ML-r2SCAN gives ordered CaGa1.5Al2.5 (No. 72) an enthalpy of formation of -0.3 eV atom⁻¹. ML-r²SCAN+rVV10 gives Al0.93Si0.07O0.97N0.38 glass (remark: a learned potential made the glass) a density (d) of 3.1 g/cc. ML-r2SCAN gives (Pa,In)O_x-inserted amorphous SiO2/HfO2 (inserted cations: 75% Pa, 25% In) (remark: a learned potential made the glass; this method failed a lab check; the HfO2 is largely crystalline) a ΔV_th of -0.17 V. ML-r²SCAN+rVV10 predicts that 1L-BiOBr contacted by Cu(100) has a W_ad (unrelaxed) of 0.5 J/m^2.